Note: every value here is a machine-learned estimate of the named method's result; none was calculated or measured. Some random noise has been added.

The entry for anti-CdI2-type Ta2C(01-11) covered first with a sheet density of 1.3e15 C atoms per cm² and then with Nb(110) (remark: not checked against measurements) records the ML-r2SCAN work of separation (relaxed separated slabs minus the joined interface, per unit area, with the impurity on its preferred side) as 3.55 J/m2.
We consider YVO4(100) (zircon structure) covered first with 11.2 atoms/nm² of S and then with Re(0001) (remark: this method failed a lab check: a work of adhesion's change between two substrates), for which the ML-r2SCAN+rVV10 relaxed work of separation is 0.4 J/m2.
For the work of separation (relaxed separated slabs minus the joined interface, per unit area, with the impurity on its preferred side) of the RuAl(110)/orthorhombic perovskite-type LaScO3(001) interface with a sheet density of 1.2e15 Si atoms per cm² (remark: not checked against measurements), ML-r2SCAN yields 2.0 J/m2.
We report the ML-r2SCAN+rVV10 relaxed work of separation (impurity left on the energetically preferred surface) for NiAl(110) on Si-ended FeSi-type CoSi(111) with 10.6 atoms of O per square nanometre trapped beneath the film (remark: this method has passed no lab check, and failed one on pairs that react) as 1.6 J/m².
